{"compound": "Ba2PtH4", "space_group": "No. 139", "method": "ML-r²SCAN+rVV10", "formation energy [eV/atom]": -0.74}